Surrogate-model predictions

Calculations on Ta(110) on NiGe(210) (MnP structure) with ML-r2SCAN+rVV10 (remark: this method has passed no lab check, and failed one on pairs that react) yield a work of separation of 3.6 J m-2.
With ML-r2SCAN+rVV10, we obtain for PtCoO2(11-20) [R-3m] covered by YCu5(0001) [P6/mmm] a work of separation of 3.5 J m-2.
Calculations on Pm-3m TaIr3(100) on R-3m KLaO2(0001) with ML-r2SCAN+rVV10 (remark: this method failed a lab check: work of separation) yield a work of separation of 0.6 J m-2.
Calculations on Sb2S3(100) [Pnma] covered by Ba2OTe(001) [P4/nmm] with ML-r2SCAN+rVV10 yield a work of separation of 0.3 J m-2.
With ML-r2SCAN+rVV10, we obtain for CuZn(110) bonded to Y2O3(110) (remark: this method failed a lab check: a work of adhesion's change between two substrates) a work of separation of 1.1 J m-2.
With ML-r2SCAN+rVV10, we obtain for P-3m1 PtSe2(0001) on C2/m TaTe2(20-1) a work of separation of 0.4 J m-2.
With ML-r2SCAN+rVV10, we obtain for Im-3m Cr(100) on R-3m CuGaO2(11-20) (remark: this method failed a lab check: work of separation) a work of separation of 2.2 J m-2.
With ML-r2SCAN+rVV10, we obtain for WSi2(001) [I4/mmm] covered by AuSn(10-11) [P63/mmc] a work of separation of 2.1 J m-2.
With ML-r2SCAN+rVV10, we obtain for ScB2(10-11) [P6/mmm] covered by ErMg(110) [Pm-3m] a work of separation of 2.7 J m-2.
Calculations on TlSbTe2(11-20) [R-3m] covered by Cu(100) [Fm-3m] with ML-r2SCAN+rVV10 (remark: this method failed a lab check: work of separation) yield a work of separation of 1.3 J m-2.
Calculations on GaN(11-20) [P63mc] covered by ZrB2(0001) [P6/mmm] with ML-r2SCAN+rVV10 (remark: this method failed a lab check: work of separation) yield a work of separation of 3.5 J m-2.
With ML-r2SCAN+rVV10, we obtain for Cs2PbCl6(100) [Fm-3m] covered by RbCl(100) [Fm-3m] a work of separation of 0.1 J m-2.